These calculated values have been blurred a little, so none is exact

polar orthorhombic HfO2, F on O's site next to Si on Hf's site by approximate HSE06 (remark: some electrons of F_O–Si_Hf(-3) may be the host's own) -> energy released by the reaction F_O(-1) + Si_Hf(-2) → F_O–Si_Hf(-3) 1.06 eV
3C-SiC (F-43m), N atom occupying a C site next to a V_C vacancy by approximate HSE06 -> association energy for N_C(+1) + v_C(+2) → N_C–v_C(+3) -1.08 eV
zinc-blende boron arsenide, vanadium interstitial migration, q = +1, unpaired electrons: 2 by approximate r2SCAN -> 3D migration barrier 2.67 eV
cubic Sc2O3, N in place of one O atom paired with a H_i interstitial by approximate HSE06 -> complex binding energy, N_O(+2) + H_i(+1) → N_O–H_i(+3) -0.18 eV
rutile SnO2, Ge_int [+4] by approximate r2SCAN -> activation energy for migration (along [0 0 1]) 0.33 eV
Hf0.5Zr0.5O2 in hafnia's polar orthorhombic form, with Hf and Zr in alternate (001) planes, complex of a La atom occupying a Hf site and a vacancy on the O site by approximate HSE06 (remark: the host may rearrange around La_Hf(+2)) -> complex binding energy with E_F at the host's own trapped hole's level 0.59 eV
α-Al2O3 (R-3c), Ca on Al's site next to Zr on Al's site by approximate HSE06 -> binding energy (positive if they attract) (Ca_Al(-1) + Zr_Al(+1) → Ca_Al–Zr_Al(0)) 0.94 eV
monoclinic Ga2O3, complex of a Hf_Ga substitution and an extra, interstitial O atom by approximate HSE06 -> ε(+2/+1) referenced to the valence band edge 0.95 eV
crystalline InGaZnO4, with Ga and Zn ordered in rows, Zn at a site normally held by Ga next to an extra H atom between lattice sites by approximate HSE06 -> binding energy (positive if they attract) (Fermi level at the valence band's top) 0.17 eV
CdTe, interstitial La atoms, q = +3, zinc-blende by approximate r2SCAN (remark: The lowest form's or the saddle's largest moves, in the smaller cell and then in HSE06, add up to over 0.8 Å, so HSE06's value is less sure) -> migration barrier (in all three dimensions) 1.18 eV
m-ZrO2, complex of one C atom in place of a host O atom and Mg substituting for Zr at nearest-neighbour separation by approximate HSE06 (remark: the host may rearrange around C_O–Mg_Zr(+6); C_O–Mg_Zr(+6) may not be converged; C_O(+6) may not be converged; the host may rearrange around Mg_Zr(+2)) -> equilibrium binding energy at the host's own trapped hole's level 1.09 eV
bulk 2H-MoS2, O_S-Ti_Mo complex by approximate HSE06 -> E(0/-1) − E_VBM 0.3 eV
BN, Zn on interstitial sites in charge state +2, hexagonal by approximate r2SCAN -> migration barrier (within the (0 0 1) plane) 0.35 eV
GaSb, H_int(+1), zinc-blende by approximate HSE06 -> migration barrier (in all three dimensions) 0.49 eV
β-Si3N4, complex of titanium substituting for silicon and a missing silicon atom by approximate HSE06 (remark: the host may rearrange around Ti_Si–v_Si(-2); Ti_Si–v_Si(-4) may not be converged; Ti_Si–v_Si can rearrange into a lower defect) -> thermodynamic charge transition level (-2/-4) from the valence band 2.23 eV
wurtzite BeO, B_Be-F_O complex by approximate HSE06 (remark: B_Be–F_O(-3) can rearrange into a lower defect; B_Be–F_O can rearrange into a lower defect) -> stabilization energy of the pair in B_Be(-2) + F_O(-1) → B_Be–F_O(-3) 3 eV
hafnon, HfSiO4, vacant O site paired with B at a site normally held by Si at nearest-neighbour distance by approximate HSE06 (remark: B_Si–v_O(-5) has rearranged away from the named sites; some electrons of B_Si–v_O(-5) may be the host's own; B_Si–v_O(-5) may not be converged; some electrons of v_O(-3) may be the host's own) -> binding energy (Fermi level at the conduction band's bottom) -1.45 eV
YOF (R-3m), Be_Y bound to a nearest-neighbour Y vacancy carrying total charge -4, rhombohedral by approximate HSE06 (remark: The guest and the vacancy have formal charges of one sign, so they may repel, and be kept together only by the definition; The lowest form's or the saddle's largest moves, in the smaller cell and then in HSE06, add up to over 0.8 Å, so HSE06's value is less sure) -> rate-limiting migration barrier (within the (0 0 1) plane) 2.21 eV
wurtzite GaN, S_N-Si_Ga pair by approximate HSE06 -> binding energy (positive if they attract) (S_N(+1) + Si_Ga(+1) → S_N–Si_Ga(+2)) -1.13 eV
Si (Fd-3m), B(i) [+1], diamond-cubic by approximate HSE06 -> migration barrier (in all three dimensions) 0.43 eV
hexagonal La2O3, complex of one Zr atom in place of a host La atom and substitutional F on the O site at nearest-neighbour separation by approximate HSE06 -> association energy for F_O(+1) + Zr_La(-1) → F_O–Zr_La(0) 0.58 eV
bixbyite Y2O3, Hf on the Y site paired with substitutional Hf on the Y sublattice by approximate HSE06 -> binding energy evaluated at the host's own trapped hole's level -0.18 eV
alpha-quartz SiO2, substitutional Zr on the Si sublattice beside C at an O site by approximate HSE06 (remark: C_O–Zr_Si(+3) has rearranged away from the named sites; C_O–Zr_Si(+3) may not be converged) -> stabilization energy of the pair in C_O(+2) + Zr_Si(0) + h⁺ → C_O–Zr_Si(+3) 1.93 eV
wurtzite AlN, Be on Al's site next to S on N's site by approximate HSE06 -> pair binding energy at total charge 0 1.41 eV